- SnPdS$_3$ (space group C2/m): ML-r2SCAN+rVV10 elastic constant C$_{66}$ 12 GPa
- CaLi2GeSe4 (space group I-42m): ML-r2SCAN elastic constant C$_{66}$ 15 GPa
- VBi$_2$AgO$_6$ (space group P2$_1$/c): ML-r2SCAN elastic constant C$_{66}$ 23 GPa
- Ti$_3$Zn (space group I4/mmm): ML-r2SCAN elastic constant C$_{66}$ 80 GPa
- FeRh3Ge4 (space group P4/mmm): ML-r2SCAN elastic constant C$_{66}$ 58 GPa
- CdV$_3$N (space group Cmcm): ML-r2SCAN elastic constant C$_{66}$ 79 GPa
- SnNaTe$_2$ (space group I$\bar{4}$m2): ML-r2SCAN+rVV10 elastic constant C$_{66}$ 18 GPa
- CuTaF8 (space group Immm): ML-r2SCAN+rVV10 elastic constant C$_{66}$ 23 GPa
- AgCo$_2$Hf$_3$ (space group P4/mmm): ML-r2SCAN elastic constant C$_{66}$ 62 GPa
- W$_5$VY$_{36}$O$_{72}$ (space group P$\bar{1}$): ML-r2SCAN elastic constant C$_{66}$ 74 GPa
- Mn$_2$FeTeO$_6$ (space group P1): ML-r2SCAN elastic constant C$_{66}$ 65 GPa
- Bi$_5$BaSbO$_{14}$ (space group C2/c): ML-r2SCAN+U elastic constant C$_{66}$ 42 GPa
- WCa$_2$O$_5$ (space group C2/c): ML-r2SCAN elastic constant C$_{66}$ 41 GPa
- Ni$_4$AlLa$_3$ (space group Pmm2): ML-r2SCAN elastic constant C$_{66}$ 21 GPa
- Co$_4$WV$_5$ (space group P4/mmm): ML-r2SCAN elastic constant C$_{66}$ 92 GPa
- Pd$_2$InV$_3$TlAc$_2$ (space group P4/mmm): ML-r2SCAN elastic constant C$_{66}$ 35 GPa
- PdSiS3 (space group Cmc21): ML-r2SCAN+rVV10 elastic constant C$_{66}$ 8 GPa
- Ru$_4$Ge$_3$ (space group Pnma): ML-r2SCAN elastic constant C$_{66}$ 98 GPa
- Al$_4$Ga$_4$Ca$_3$ (space group Immm): ML-r2SCAN elastic constant C$_{66}$ 43 GPa
- Sn$_2$AuF$_6$ (space group P$\bar{1}$): ML-r2SCAN+U+rVV10 elastic constant C$_{66}$ 12 GPa
- Ga15Cu24Pd36W5 (space group I-4): ML-r2SCAN elastic constant C$_{66}$ 68 GPa
- K2Tl2GeO4 (space group Cc): ML-r2SCAN+rVV10 elastic constant C$_{66}$ 11 GPa
- Bi$_2$BaB$_4$O$_{10}$ (space group P$\bar{1}$): ML-r2SCAN elastic constant C$_{66}$ 31 GPa
- Zn4FrAsSe2 (space group P2/m): ML-r2SCAN elastic constant C$_{66}$ 23 GPa